SrCd6V4O17 (R-3m); ML-hybrid DFT (HSE06); predicted VBM–CBM gap 4.30 eV
Mg3 Sn1 Ti12(101) surface (Pmmm, No. 47); ML-DFT (r2SCAN); vacuum work function 3.75 eV